Estimated by a model fitted to DFT

crystal, functional, remark, work of separation W_sep [J m-2]
CuAu (101)/Li-terminated lithium aluminate (101), ML-predicted r2SCAN+rVV10, this method failed a lab check: a work of adhesion's change between two substrates, 0.55
Pnma HfSi(001) on Pm-3m Ba3SnO(111), ML-predicted r2SCAN+rVV10, -, 1.94